| crystal | symmetry | case | method | remark | (+1/0) defect level above the top of the valence band [eV] |
|---|---|---|---|---|---|
| CsPH4N2O2 | C2 | O vacancy | ML-DD-RSH-CAM | further charges may be stable | 4.03 |